{"formula": "a-Ge29Sb8Te63 (at.%)", "xc": "ML-r2SCAN+rVV10", "remark": "a learned potential made the glass", "density [g/cm³]": 5.52}
{"formula": "CuAl3P2Se2", "sg": "P-4m2", "case": "Mg on Al's site", "xc": "ML-r2SCAN with HSE06 band edges", "remark": "further charges may be stable", "transition level above valence band (0/-1) [eV]": 0.18}
{"formula": "Ga0.25In0.75Sb/InSb heterojunction on MgSe0.5625Te0.4375(001)", "xc": "ML-HSE06+SOC", "remark": "this method failed a lab check", "electron barrier from the first layer into the second [eV]": 0.02}
{"formula": "amorphous Zr50La40Te10 oxide", "xc": "ML-r2SCAN+rVV10", "remark": "a learned potential made the glass", "formation energy [eV/atom]": -3.45}